Calculated results with some random noise added

approximate HSE06 run on zinc-blende AlAs, vacancy-assisted diffusion of substitutional indium on aluminum sites, q = -3 finished: Em (3D) = 1.84 eV
approximate r2SCAN run on 3C-SiC, interstitial arsenic diffusion, q = +1, unpaired electrons: 2 (remark: If the spin changes on the way, to 0 unpaired electrons, the barrier in r2SCAN could be as low as 3.18 eV; If the spin changes on the way, to 0 unpaired electrons, the barrier in HSE06 could be as low as 3.10 eV) finished: Em (3D) = 3.22 eV